The numbers that follow are not calculations or measurements: all are machine-learned estimates of what the specified method would give. Some random noise has been added.

As for substitutional B on the Hf site paired with the Na-on-Zr substitution at nearest-neighbour distance in Hf0.5Zr0.5O2 in hafnia's polar orthorhombic form, with Hf and Zr in alternate (001) planes (remark: all defects neutral), the pair binding energy with ML-HSE06 comes out at 0.1 eV.
As for one Zn atom adsorbed on the sheet paired with Ta on the W sublattice at nearest-neighbour distance in monolayer WS2, the neutral binding energy (referenced to the two isolated neutral defects, positive if pairing is favoured) with ML-HSE06 comes out at 2.32 eV.
The dopant segregation energy (positive if the dopant prefers the semiconductor interior to every interface site) obtained with ML-r2SCAN for an interstitial Au atom placed at the amorphous Si0.7Ge0.3O2-on-Si(001) interface (remark: an idealized interface; a learned potential made the glass) is about -2.7 eV.
For a system consisting of the W_i defect held at a vacancy with four Sb on neighbouring lattice sites in Ge (Fd-3m), the ML-HSE06 trapping energy (energy released when the neutral cluster binds one more neutral interstitial) is 1.5 eV.
When Fe2P-type Pd2Si(0001) coated with Bi(0001), with a sheet density of 4.8e14 H atoms per cm² at the boundary (remark: not checked against measurements) is treated with ML-r2SCAN, the interfacial work of separation is about 0.43 J/m².
With ML-r2SCAN, the segregation energy per atom (most stable interface position minus a position inside the semiconductor) for Pd at an interstitial site at the interface that Si(111) forms with VCoSi (remark: an idealized interface) is about -1.5 eV.
The predicted capture energy (drop in energy on adding one neutral interstitial to the neutral cluster) for an extra Na atom between lattice sites bound to the vacancy-centred NV cluster in germanium, using ML-HSE06, is 2.5 eV.
Within ML-r2SCAN, the segregation energy (minimum dopant energy over interface sites minus its energy within the semiconductor) for one Fe atom in an interstitial position where TaRu (relaxed from COD 1523017) meets Si(111) (remark: an idealized interface) comes to -2.0 eV.
Property: complex binding energy (sum of the two neutral formation energies minus that of the neutral pair); system: a complex of interstitial Au and Cl on the Si sublattice at nearest-neighbour separation in silicon; ML-HSE06 value: 2.6 eV.
Density functional theory with ML-r2SCAN+rVV10 puts the relaxed separation work for the interface between Cr(110) and N-ended TaN(11-21) (ε-TaN structure) containing F at 0.58 monolayer coverage (remark: this method has passed no lab check, and failed one on pairs that react) at 1.2 J/m².
Next is the In monovacancy and a single Cr interstitial in adjacent positions in the In0.5Ga0.5As, with In and Ga in alternate (001) planes (the real alloy is mostly random) lattice, where ML-HSE06 puts the binding energy (energy released when two neutral defects form a neutral pair) at 3.67 eV.
Density functional theory with ML-HSE06 puts the complex binding energy (sum of the two neutral formation energies minus that of the neutral pair) for the V_O defect in crystalline InGaZnO4, with Ga and Zn ordered in rows after capturing an extra Cr atom between lattice sites at 0.7 eV.
The short answer is that the ML-HSE06 defect-pair binding energy (all species neutral, positive for attraction) for interstitial B next to B at a site normally held by Si in SiGe (F-43m) is 1.92 eV.
For an overlayer of Pt(111) on rutile-type IrO2(110) with 8.8 atoms of S per square nanometre at the buried interface (remark: not checked against measurements), the relaxed work of separation (cost per unit area of detaching the film, with the impurity on the more favourable face) expected from ML-r2SCAN is 0.91 J/m².
As for the Mn_i defect at the junction of GdSi and Ge(110) (remark: an idealized interface), the segregation energy (minimum dopant energy over interface sites minus its energy within the semiconductor) with ML-r2SCAN comes out at -3.9 eV.
Evaluating the relaxed interfacial work of separation for Au(111) on V-ended SrVO3(001) (cubic perovskite structure) with 8.0 atoms/nm² of Mn where the two meet (remark: not checked against measurements) with ML-r2SCAN gives about 1.7 J/m².
For the K(110)/TiAl-ended antiperovskite-type Ti3AlC(001) interface with B at an areal density of 5.8 nm^-2 (remark: not checked against measurements), the separation energy per unit area (after relaxation, impurity kept on the side that minimizes the energy) expected from ML-r2SCAN is 1.1 J/m².
Note that the ML-r2SCAN segregation energy for an interface between Nb3Ge (A15) and Si(001) containing B on the Si sublattice (remark: an idealized interface) is -1.06 eV.
